{"formula": "NiAlO(AsO4)", "sg": "P21/c", "case": "at T = 300 K", "xc": "ML-r2SCAN", "isotopically pure lattice thermal conductivity [W/(m K)]": 10.3}
{"formula": "ScTi7Ag2N4", "sg": "Cmcm", "xc": "ML-r2SCAN", "phonon-limited resistivity at 300 K [μΩ cm]": 54}
{"formula": "(100) C18H17IO3 surface", "sg": "P21", "xc": "ML-r2SCAN+rVV10", "ionization energy [eV]": 5.31}
{"formula": "amorphous Al64Mg18Ti18", "xc": "ML-r2SCAN", "remark": "a learned potential made the glass", "density [g/cm³]": 3.13}
{"formula": "Ir2Sb3As3", "sg": "R-3", "xc": "ML-r2SCAN+rVV10", "mean lattice thermal conductivity with one isotope of each element at 300 K by the Boltzmann equation in r2SCAN [W/(m K)]": 14.0}
{"formula": "RbVO3", "sg": "Pbcm", "xc": "ML-HSE06", "electronic permittivity": 2.90}
{"formula": "CdSnP2", "sg": "I-42d", "case": "Sn_i defect", "xc": "ML-HSE06", "remark": "further charges may be stable", "transition level above valence band (+1/0) [eV]": 1.05}
{"formula": "Ba2AcNbO6", "sg": "R-3", "xc": "ML-PBEsol+U", "static dielectric constant": 48.0}
{"formula": "amorphous SiO2 with a W3N overlayer", "xc": "ML-r2SCAN", "remark": "a learned potential made the glass", "unrelaxed work of separation [J/m²]": 1.23}
{"formula": "Au(001) on SrO(001) (rock salt structure)", "xc": "ML-r2SCAN+rVV10", "remark": "this method failed a lab check", "work of separation [J/m²]": 0.91}
{"formula": "W7O17(PO4)2", "sg": "P21/c", "xc": "ML-r2SCAN+U", "predicted band gap [eV]": 0.00}
{"formula": "Ba3AgPb3", "sg": "C2/m", "case": "(100) surface", "xc": "ML-r2SCAN", "work function [eV]": 2.44}
{"formula": "amorphous Sb12Si24S64", "xc": "an ML model of a learned potential", "density [g/cm³]": 2.24}
{"formula": "ThS2", "sg": "P21/c", "xc": "ML-r2SCAN", "shear modulus [GPa]": 41.2}
{"formula": "Ru(10-10)/α-In2Se3 monolayer (octahedral In down) contact", "xc": "ML-r2SCAN+rVV10", "unrelaxed work of separation [J/m²]": 3.99}
{"formula": "amorphous Zn45La27Hf25Mg3 oxide", "xc": "ML-r2SCAN+rVV10", "remark": "a learned potential made the glass", "density [g/cm³]": 6.87}
{"formula": "(10-11) TiCu2 surface", "sg": "P6/mmm", "xc": "an ML model of the study of adsorption in HSE06 (starting from r2SCAN's structures)", "adsorption energy of H by HSE06 [eV]": -0.73}
{"formula": "Ti3Sn3O10", "sg": "P-1", "xc": "ML-r2SCAN+rVV10", "formation energy [eV per atom]": -2.57}
{"formula": "amorphous calcium yttrium zirconium oxynitride (Ca0.48Y0.43Zr0.09O0.599N0.471)", "xc": "ML-r2SCAN+rVV10", "remark": "a learned potential made the glass", "density [g/cm³]": 4.05}
{"formula": "Na5Ca3Sb2O10", "sg": "P1", "xc": "ML-r2SCAN+U", "shear modulus [GPa]": 50}
{"formula": "junction between AlAs1−xSbx (x = 0.5) and Zn0.4375Cd0.5625S0.6875Te0.3125, (001) orientation, at the in-plane lattice constant of InP", "xc": "ML-HSE06 + SOC", "remark": "this method failed a lab check", "hole barrier from the first layer into the second [eV]": 0.66}
{"formula": "(01-12) Mg2AuO2Cl surface", "sg": "R-3m", "case": "from the bulk band edges", "xc": "ML-HSE06", "ionization energy [eV]": 5.72}
{"formula": "Mg2Sn2N3P", "sg": "C2", "xc": "ML-r2SCAN", "mean lattice thermal conductivity with one isotope of each element at 300 K by the Boltzmann equation in r2SCAN [W/(m K)]": 34}
{"formula": "amorphous Si0.53Al0.47O0.72N0.69", "xc": "ML-r2SCAN+rVV10", "remark": "a learned potential made the glass", "density [g/cm³]": 2.96}